yeah Sr0.2Ba0.8MnGe2O6 has an ML-estimated forbidden gap of 3.07 eV
yeah AgC4K3N4O4 has an ML-estimated ionization energy IE of 5.67 eV
yeah C2Mg3N4 has an ML-estimated formation enthalpy of -0.71 eV atom⁻¹
yeah AgH2 has an ML-estimated formation enthalpy of 0.12 eV atom⁻¹
yeah Gd4Hf4CoO15 has an ML-estimated bulk modulus B of 180 GPa
yeah GeH6Se4 has an ML-estimated T_m of 360 kelvin
yeah GdYInNi6 has an ML-estimated Debye temperature θ_D of 268 kelvin
yeah Cu0.58In0.03Ge0.09Sn0.3 (P63/mmc) has an ML-estimated lattice constant c of 2.033 nm
yeah TlSb0.2Bi0.8Se2 has an ML-estimated forbidden gap of 0.22 eV
yeah Ir2K6S10Zn3 has an ML-estimated average atomic volume of 25.3 Å³
yeah BiTaS3 has an ML-estimated forbidden gap of 1.84 eV
yeah O9Pr2Sb2 has an ML-estimated direct gap of 3.54 eV
yeah P3Zr2 has an ML-estimated maximum zone-centre phonon frequency of 401 wavenumbers
yeah Al12FeTb4 (Im-3m) has an ML-estimated resistivity of 23.8 μΩ cm
yeah AlGeTa [P6/mmm] has an ML-estimated average atomic volume of 15.98 Å³
yeah FK3O4W (Pnma) has an ML-estimated forbidden gap of 5.11 eV